# Predictions of a model fitted to DFT for materials that may not exist (not calculations)

[ML-r²SCAN+rVV10] C17H11IN2 (P-1): formation energy from the elements = 0.09 eV per atom
[ML-r²SCAN] Y2RuGa3 (R-3m): formation energy from the elements = -0.65 eV per atom
[ML-r²SCAN] TaSbO4 (Pbcn): formation energy from the elements = -2.38 eV per atom
[ML-HSE] KBiOTe (P4/nmm): formation energy from the elements = -0.97 eV per atom